Task: estimate the ML-r2SCAN result for ScRhAsO6 in P-31c.
Answer: states at Fermi level 0.298 per eV per atom